Estimates, from a fitted model

Columns: ML-estimated incompressibility [GPa]; ML-estimated energy of formation [eV/atom]
RbSrNbGeI10 | 12.0 -0.92
NbCrNiC | 232 -0.31
La0.8Ce0.2AgSb2 | 68 -0.79
Mn2.17Fe0.5Si0.5P0.83 (P6/mmm, No. 191) | 124 -0.47
Y5Si1.5Ge1.5 | 75 -0.89
SmV0.85Ta0.15O4 | 126 -3.22
KP3H2O9 | 27.7 -2.20
FeOBr | 32.6 -1.25
V2W | 225 -0.06
RbSn0.96Ge0.04 | 13.6 -0.31
KAg3(RhO3)2 | 93 -0.72
FeBiO2I | 44.8 -1.15
LaEu2Sb2As | 48.7 -1.32
ZnPd2Se3 | 63 -0.49
Si2BiHO6 | 53 -2.30
BaAlP2O8 (P21/c, No. 14) | 66 -3.07
Y0.75Fe5Cu0.25 | 115 -0.04
PbGa2I9 | 11.3 -0.60
Sn0.98Ge0.02V2S7 (Pa-3, No. 205) | 25.4 -0.67
CaAl2RuO6 | 162 -2.74
Nd6Hf3Nb2Sn3O26 | 153 -3.26
VGeO5 (Pbcm, No. 57) | 52 -2.08
MnP2 | 137 -0.46
AgTaBr6 | 13.5 -0.91
YAgF4 | 87 -3.32
DyGePd2 | 122 -0.95
Cd(ClO3)2 | 21.0 -0.38
K2Mn3Sb4O12 | 87 -1.84
P15H11 | 10.3 0.03
Ga7Ru3 | 155 -0.40
GePIr | 192 -0.56
Li2ZnCuN2 | 92 -0.36